Machine-learning estimates, not calculations

Within surrogate HSE, Si-vacancy-assisted migration of Si-site Hf in diamond-cubic silicon (Fd-3m) (1+ charge state) is found to have a migration barrier of 2.35 eV.
Within ML-estimated r²SCAN, diffusion of interstitial Zr in 4H-silicon carbide (P6_3mc) (2+ charge state) is found to have a migration barrier of 2.11 eV.
Zn-vacancy-assisted migration of Zn-site In in wurtzite zinc(II) oxide (P6_3mc) (1- charge state) was studied in surrogate HSE, where its migration barrier equals 1.27 eV.
Within surrogate r²SCAN, diffusion of interstitial Ge in tetragonal zirconium dioxide (P4_2/nmc) (neutral charge state) is found to have a migration barrier of 1.23 eV.
Diffusion of interstitial Co in zinc-blende boron nitride (F-43m) (1+ charge state) was studied in ML-HSE, where its migration barrier equals 0.96 eV.
Ge migration by the interstitial mechanism in Sc2O3 (Ia-3) (bixbyite, charge +4) was studied in ML-predicted HSE, where its migration barrier equals 2.06 eV.
Within surrogate r²SCAN, diffusion of interstitial P in diamond-cubic germanium (Fd-3m) (1- charge state) is found to have a migration barrier of 0.64 eV.
Within ML-predicted r²SCAN, diffusion of interstitial Ti in zinc-blende cadmium telluride (F-43m) (4+ charge state) is found to have a migration barrier of 1.3 eV.